Values estimated by a neural network for real and hypothetical materials (not first-principles results).

Crystal & Space group & Case & Method & Remark & Result \\
\hline
TlCuHfS3 & Cmcm & (001) surface & ML-r²SCAN+rVV10 & - & surface energy 0.57 J/m² \\
NaInS$_{2}$ & No. 9 & $\mathrm{S_{i}}$ center & ML-r²SCAN with HSE06 band edges & further charges may be stable & transition level above valence band (+1/0) 0.60 eV \\
K$_{2}$SiF$_{6}$(111) with a ferroelectric orthorhombic ZrO$_{2}$(110) overlayer & - & - & ML-r²SCAN+rVV10 with HSE06 band edges & - & valence offset (film less substrate) 3.89 eV \\
Y3AgSc3Si2 & P-62m & - & ML-r2SCAN & - & bulk modulus 73 GPa \\